Estimates from a network trained on simulations for real and hypothetical materials

Within an ML model of a dielectric-dependent hybrid with spin–orbit coupling, the interface of Ba0.5Sr0.5HfO3 with LaAl0.5Y0.5O3, pseudomorphic on SrZr0.75Sn0.25O3(001) (remark: this method failed a lab check) is found to have a band offset VBM(Ba0.5Sr0.5HfO3) − VBM(LaAl0.5Y0.5O3) of -0.49 eV.
Within an ML model of a dielectric-dependent hybrid with spin–orbit coupling, the interface of NaTa0.25Sb0.75O3 with SrTiO3, pseudomorphic on Ba0.5Ca0.5TiO3(001) (remark: this method failed a lab check) is found to have a band offset VBM(NaTa0.25Sb0.75O3) − VBM(SrTiO3) of -1.00 eV.